Surrogate-model predictions

We ran ML-estimated r2SCAN+rVV10 on a film of cubic Co2MnGa(100) on cubic iron(111) and found that its work of separation is 5.02 J/m².